Surrogate-model predictions for known or invented materials (not simulated directly):

- Ge5O12 [No. 60]: ML-r2SCAN+U predicted smallest direct band-gap energy Eg,dir 2.62 eV
- TlY(CO3)2 [No. 15]: ML-r2SCAN predicted smallest direct band-gap energy Eg,dir 4.85 eV
- AgBr3 [R-3m]: ML-r2SCAN+rVV10 predicted smallest direct band-gap energy Eg,dir 0.95 eV
- Cs2Cd2Po2S [No. 12]: ML-r2SCAN+rVV10 predicted smallest direct band-gap energy Eg,dir 1.44 eV
- AgVWO6 [No. 102]: ML-r2SCAN+U predicted smallest direct band-gap energy Eg,dir 0.90 eV
- Y2Hf8O19 [P-4m2]: ML-HSE06 predicted smallest direct band-gap energy Eg,dir 4.98 eV
- trigonal Na4Ti5O12: ML-HSE06 predicted smallest direct band-gap energy Eg,dir 4.55 eV
- Li2MgHfSe4 [No. 12]: ML-HSE06 predicted smallest direct band-gap energy Eg,dir 1.66 eV
- HoGaBr6 [No. 14]: ML-HSE06 (remark: 4f levels left out) predicted smallest direct band-gap energy Eg,dir 4.54 eV
- LiBH3 [No. 12]: ML-HSE06 predicted smallest direct band-gap energy Eg,dir 6.44 eV
- AgSi4PN4F2 [No. 57]: ML-HSE06 predicted smallest direct band-gap energy Eg,dir 4.35 eV
- Mg3Ti2O5F4 [No. 139]: ML-GW (G0W0@r2SCAN) predicted smallest direct band-gap energy Eg,dir 4.95 eV
- C10H7BrClAsO [No. 2]: ML-r2SCAN+rVV10 predicted smallest direct band-gap energy Eg,dir 3.18 eV
- TlZn4Sb3O12 [No. 146]: ML-HSE06 predicted smallest direct band-gap energy Eg,dir 3.50 eV
- MgBeZn4P4 [No. 14]: ML-HSE06 predicted smallest direct band-gap energy Eg,dir 1.55 eV
- La2Sn2O7 [No. 227]: ML-r2SCAN predicted smallest direct band-gap energy Eg,dir 3.51 eV